Estimates, from a fitted model

Each compound, then its ML-estimated band gap [eV]
La₃Si₂Br₀.₂₅Cl₀.₇₅O₈ = 6.13
Dy1.75Ho0.25Se3 = 1.57
K2Ti0.3Zr0.7Si3O9 = 4.61
SrBr₁.₉₉N₀.₀₁ = 6.28
ScTa₂PO₅ = 1.29
CeTlSe₂ = 1.56
GaP₂₅O₃₉ = 4.01
FeAs₁.₂₈Se₀.₇₂ = 0.24